| crystal | symmetry | method | predicted band gap in the presence of spin-orbit coupling [eV] |
|---|---|---|---|
| C10H10Cl4N6Mg | Cmc21 | ML-DFT-HSE06 | 4.3 |
| Mg₃Ge₂Se₄O₁₅ | Pbcn, no. 60 | ML-DFT-HSE06 | 5.4 |
| Cu2SbSe3 | R-3m | ML-DFT-HSE06 | 0.0 |
| Ti₃Co₂Al | P4/mmm, no. 123 | ML-DFT-r2SCAN | 0.0 |
| Sr2CePaP4 | P2/m | ML-r²SCAN+rVV10 | 0.0 |
| Ir₃O | P4/mmm, no. 123 | ML-DFT-r2SCAN | 0.0 |
| Ge₃Si₂Se₆ | Cmmm, no. 65 | ML-r²SCAN+rVV10 | 0.4 |
| BaIn₂Al₄ | Cmmm, no. 65 | ML-DFT-r2SCAN | 0.0 |
| BaTcUTe₃ | Cmcm, no. 63 | ML-r²SCAN+rVV10 | 0.0 |
| Na₂GePuS₄ | P2/m, no. 10 | ML-r²SCAN+rVV10 | 0.1 |
| H₃AsBr₂Cl₆ | C2/m, no. 12 | ML-DFT-HSE06 | 3.0 |
| ZrAsTe | Immm | ML-DFT-HSE06 | 0.0 |
| BaAu₂In | R3̄m, no. 166 | ML-DFT-r2SCAN | 0.0 |
| NbPt5 | Cmmm | ML-DFT-r2SCAN | 0.0 |
| Ba₃In₂P₄ | Pnnm, no. 58 | ML-GW (G0W0@r²SCAN) | 1.3 |
| K₂Pt₃Se₄ | Fmmm, no. 69 | ML-r²SCAN+rVV10 | 1.1 |
| LaCuIn | P6₃/mmc, no. 194 | ML-DFT-r2SCAN | 0.0 |
| PdCo | Pm3̄m, no. 221 | ML-DFT-r2SCAN | 0.0 |
| Sr₃Se₂S | Immm, no. 71 | ML-DFT-HSE06 | 3.0 |
| Rb₂K₃NaCl₆ | C2/m, no. 12 | ML-DFT-HSE06 | 6.4 |
| Ca₃Y₂UN₆ | C2/m, no. 12 | ML-DFT-r2SCAN | 1.5 |
| CaAgPoSb₂Au | I4/mmm, no. 139 | ML-DFT-HSE06 | 0.0 |
| Sr₂Bi₂O₂Se₃ | C2/c, no. 15 | ML-DFT-r2SCAN | 1.1 |
| BTaO₄ | I4₁md, no. 109 | ML-DFT-HSE06 | 4.1 |